Machine-learning estimates, not calculations

| Compound | Theory | Remark | Work of separation [J/m²] |
|---|---|---|---|
| R-3m B13C2(01-15) on Pm-3m SrZrO3(100) | estimated r²SCAN+rVV10 | this method failed a lab check: work of separation | 2.14 |